These calculated values have been blurred a little, so none is exact

According to approximate HSE06, a magnesium-on-hafnium substitution complexed with the oxygen vacancy in baddeleyite-type hafnium dioxide has a (-/2-) level's depth below the conduction band minimum of 0.99 eV.